Machine-learned estimates follow: all values approximate what the named method would give, and none is a calculation or measurement. Some random noise has been added.

With surrogate r2SCAN, the best-site segregation energy (interface minus semiconductor interior) for the YGe/Ge(001) heterointerface hosting C at an interstitial site (remark: an idealized interface) is -2.8 eV.
Estimated best-site segregation energy for N substituting for Si at the TiIr/Si(110) interface (remark: an idealized interface) (surrogate r2SCAN): about -2.3 eV.
The segregation energy obtained with surrogate r2SCAN for one Zn atom in place of a host Si atom at the interface that Si(111) forms with Lu3Si5 (remark: an idealized interface) is -1.39 eV.
Next is the Al-on-Si substitution located at the Si(001)/amorphous La0.8Si0.2O1.6 boundary (remark: an idealized interface; a learned potential made the glass), where surrogate r2SCAN puts the energy of segregation (dopant at the optimal interface site minus dopant in the semiconductor) at -0.5 eV.
